# Approximate values from a learned model for known or invented materials (not simulated directly)

Within ML-r²SCAN, melt-quenched amorphous P₄₁B₂₇Zr₃₂ (remark: a learned potential made the glass) is found to have a density of 4.91 g/cm³. Within ML-r2SCAN+rVV10, melt-quenched amorphous 65.9GeO₂-11.7B₂O₃-22.3HfO₂ (mol%) (remark: a learned potential made the glass) is found to have a density of 4.53 g/cm³. Within ML-r2SCAN+rVV10, amorphous La48Si45Ge7 oxide (remark: a learned potential made the glass) is found to have a density of 4.69 g/cm³. melt-quenched amorphous 44.9In₂O₃-36.2SiO₂-18.8MgO (mol%) was studied in ML-r2SCAN+rVV10 (remark: a learned potential made the glass), where its density equals 5.39 g/cm³.